Estimates for ideal, clean interfaces

a cubic NdPt$_2$ (110)/monoclinic YTaO$_4$ (001) stack was studied in ML-r2SCAN+rVV10 (remark: this method failed a lab check: work of separation), where its work of separation equals 1.51 J/m².
an orthorhombic BaZnOS (010)/rhombohedral CaUO$_4$ (01-12) stack was studied in ML-r2SCAN+rVV10, where its work of separation equals 0.78 J/m².
the Ta3Al2C(110) (P4_132)/Tl2PtCl6(110) (Fm-3m) interface was studied in ML-r2SCAN+rVV10 (remark: this method failed a lab check: work of separation), where its work of separation equals 1.74 J/m².
Within ML-r2SCAN+rVV10, an orthorhombic BaPd (010)/cubic YNi$_2$ (100) stack is found to have a work of separation of 1.59 J/m².
Within ML-r2SCAN+rVV10, a cubic HfW$_2$ (111)/cubic NiMnSb (111) stack is found to have a work of separation of 4.22 J/m².
Fm-3m Th(110) on R-3m KTbS2(10-14) was studied in ML-r2SCAN+rVV10 (remark: this method failed a lab check: work of separation), where its work of separation equals 1.31 J/m².
Within ML-r2SCAN+rVV10, an orthorhombic NiB (111)/hexagonal Ti$_2$GaC (0001) stack is found to have a work of separation of 4.96 J/m².
Within ML-r2SCAN+rVV10, a cubic VH$_2$ (111)/rhombohedral PtTe (0001) stack is found to have a work of separation of 0.9 J/m².
Within ML-r2SCAN+rVV10, a cubic SrTl (100)/cubic ScPt$_3$ (100) stack is found to have a work of separation of 3.21 J/m².
Within ML-r2SCAN+rVV10, the interface between Ir (111) and CaWO$_4$ (112) (scheelite type) (remark: this method failed a lab check: a work of adhesion's change between two substrates) is found to have a work of separation of 0.81 J/m².
Within ML-r2SCAN+rVV10, P21/c Pd7Se2(10-1) on Pm-3m Ba3SnO(100) is found to have a work of separation of 2.22 J/m².
Within ML-r2SCAN+rVV10, P42/nmc Nb4O5(100) on P4/mmm NbIr(101) is found to have a work of separation of 4.12 J/m².
Within ML-r2SCAN+rVV10, a tetragonal Ta$_2$B (101)/cubic Au (100) stack is found to have a work of separation of 3.93 J/m².
a tetragonal Mo$_5$Si$_3$ (100)/tetragonal Sr$_4$As$_2$O (001) stack was studied in ML-r2SCAN+rVV10 (remark: this method failed a lab check: work of separation), where its work of separation equals 1.64 J/m².
Within ML-r2SCAN+rVV10, the interface between CuPd (110) and NaF (110) (rock salt type) (remark: this method failed a lab check: a work of adhesion's change between two substrates) is found to have a work of separation of 0.66 J/m².
a cubic BaSnO$_3$ (110)/orthorhombic Sc$_2$Te$_3$ (001) stack was studied in ML-r2SCAN+rVV10, where its work of separation equals 1.44 J/m².
Within ML-r2SCAN+rVV10, a cubic TbHg (100)/trigonal La$_2$O$_3$ (01-11) stack (remark: this method failed a lab check: work of separation) is found to have a work of separation of 1.52 J/m².
a cubic Sc$_3$InN (100)/cubic Gd$_2$Ti$_2$O$_7$ (100) stack was studied in ML-r2SCAN+rVV10 (remark: this method failed a lab check: work of separation), where its work of separation equals 2.21 J/m².
a hexagonal Zr$_5$Ge$_3$ (10-10)/cubic Ba$_3$SnO (110) stack was studied in ML-r2SCAN+rVV10, where its work of separation equals 1.44 J/m².
a cubic Ac (110)/orthorhombic LaYO$_3$ (110) stack was studied in ML-r2SCAN+rVV10 (remark: this method failed a lab check: work of separation), where its work of separation equals 1.28 J/m².
I4/mmm ZrH2(101) on I4/m Nb5Te4(110) was studied in ML-r2SCAN+rVV10, where its work of separation equals 1.05 J/m².
Within ML-r2SCAN+rVV10, Ba(110) on TiO2(100) (rutile structure) (remark: this method failed a lab check: a work of adhesion's change between two substrates) is found to have a work of separation of 1.74 J/m².
Within ML-r2SCAN+rVV10, a rhombohedral Mo$_3$Te$_4$ (01-12)/cubic Co (110) stack is found to have a work of separation of 1.9 J/m².
Within ML-r2SCAN+rVV10, an orthorhombic ZrSi (010)/trigonal CaSb$_2$O$_6$ (10-12) stack (remark: this method failed a lab check: work of separation) is found to have a work of separation of 1.65 J/m².
Within ML-r2SCAN+rVV10, a cubic Mo (110)/cubic MgAu (110) stack is found to have a work of separation of 3.34 J/m².
the interface between CuAu (101) and PtCoO$_2$ (01−12) (delafossite type) was studied in ML-r2SCAN+rVV10 (remark: this method has passed no lab check, and failed one on pairs that react), where its work of separation equals 1.91 J/m².
Within ML-r2SCAN+rVV10, a hexagonal Hf (10-11)/cubic KI (100) stack (remark: this method failed a lab check: work of separation) is found to have a work of separation of 0.5 J/m².
Within ML-r2SCAN+rVV10, a cubic VH$_2$ (110)/cubic BeTe (110) stack (remark: this method failed a lab check: work of separation) is found to have a work of separation of 1.2 J/m².
Fd-3m Mg2GeO4(110) on P-4m2 InGaAs2(112) [zincblende (110)] was studied in ML-r2SCAN+rVV10, where its work of separation equals 1.71 J/m².
Within ML-r2SCAN+rVV10, a cubic Ge (110)/orthorhombic Na$_2$S$_5$ (110) stack is found to have a work of separation of 0.72 J/m².
Within ML-r2SCAN+rVV10, a cubic YbIn (110)/cubic Rb$_2$PbCl$_6$ (110) stack (remark: this method failed a lab check: work of separation) is found to have a work of separation of 2.37 J/m².
Within ML-r2SCAN+rVV10, a tetragonal MoSi$_2$ (001)/tetragonal NdSF (001) stack (remark: this method failed a lab check: work of separation) is found to have a work of separation of 1.09 J/m².